Estimates for ideal, clean interfaces

According to surrogate r2SCAN+rVV10, Pnnm CrB₄(100) on Pm3̄m HfIr₃(100) has an interface separation energy of 6.4 J/m².

At the surrogate r2SCAN+rVV10 level, the Mo(110)/SnO₂(101) (rutile type) interface (remark: this method failed a lab check: a work of adhesion's change between two substrates) shows a work of interfacial separation per unit area of 3.83 J/m².

At the surrogate r2SCAN+rVV10 level, P4/mmm MnPt(001) on Fm3̄m Pt(110) shows an interface separation energy of 5.06 J/m².

According to surrogate r2SCAN+rVV10, the Al(001)/BaF₂(111) (fluorite type) interface (remark: this method failed a lab check: a work of adhesion's change between two substrates) has a work of interfacial separation per unit area of 0.49 J/m².